## Li₃Pt₄ [R3̄, #148]
ML-r2SCAN meta-GGA results
elastic constant (C11): 231 GPa